Estimates, from a fitted model

# ML-estimated volume per atom V₀ [Å³]; ML-estimated bulk modulus [gigapascals]
SmCdAgSe3: 25 52
LaNiH3SeO7: 11.1 64
CsNiVF₆: 15.5 39.1
GdH₂BrO₂: 13.1 57
Ca₃BO₃F₃: 12.7 92
Kr₀.₉₂Na₀.₀₈: 42 4.98
Tb₉CeNb₃O₂₃: 13.5 140
SbAg₃Br₈: 30 17.8
K₅FeH₇O₇: 13.2 27.8
Mn₅Ga₂P (I4/mcm): 13.2 106
CdMg₂As₂: 22 54
K₂YbF₅: 17.4 39.5
Zn0.48Hg0.52Se: 26 56
TcTe₃O₈: 14.5 43.5
HoSBrO₃: 18.7 39.2
Rb2SMo3O12: 15.8 31.8
ErZn3 (Pm-3m): 18.2 79
NaMoH3O5: 11.9 27.4
NaHI₂F₁₂: 14.7 14.5
AgH₈C₃N₅O₃ (C2/c): 9.8 15.4
BaAlBO₄: 14.1 83
MgO₅SiTi: 10.9 139
Pd₅MnO: 14.1 161
AgAs10 (P-1): 23 36.7